Surrogate-model predictions

[estimated DFT-HSE06] β-Ga2O3 (C2/m), Be on Ga's site next to interstitial F: binding energy ((Be_Ga-Fᵢ)′ formed from Be_Ga′ + Fᵢ×, positive = bound) = 0.62 eV
[ML-predicted DFT-HSE06] bixbyite In₂O₃ (No. 206), Mnᵢ–Coᵢ complex: binding energy (Fermi level in the middle of the gap, positive = bound) = -1.08 eV